{"formula": "amorphous Ga21S64Te15", "xc": "ML-r2SCAN+rVV10", "remark": "a learned potential made the glass", "Young's modulus [GPa]": 22.9}
{"formula": "amorphous 29.9Ga2O3-53.2SnO2-16.9SiO2 (mol%)", "xc": "ML-r2SCAN+rVV10", "remark": "a learned potential made the glass", "Young's modulus [GPa]": 117}
{"formula": "amorphous Ge46Zn23Se31", "xc": "ML-r2SCAN+rVV10", "remark": "a learned potential made the glass", "Young's modulus [GPa]": 58}
{"formula": "amorphous 60SiO2-40ZrO2 (mol%)", "xc": "ML-r2SCAN+rVV10", "remark": "a learned potential made the glass", "Young's modulus [GPa]": 78}
{"formula": "amorphous Te82Hf18 oxide", "xc": "ML-r2SCAN+rVV10", "remark": "a learned potential made the glass", "Young's modulus [GPa]": 52.4}
{"formula": "amorphous 65SnO2-35GeO2 (mol%)", "xc": "ML-r2SCAN+rVV10", "remark": "a learned potential made the glass", "Young's modulus [GPa]": 102}
{"formula": "amorphous Sb38Ge10Ti52", "xc": "ML-r2SCAN+rVV10", "remark": "a learned potential made the glass", "Young's modulus [GPa]": 79}
{"formula": "amorphous As44Se38Te18", "xc": "ML-r2SCAN+rVV10", "remark": "a learned potential made the glass", "Young's modulus [GPa]": 16.7}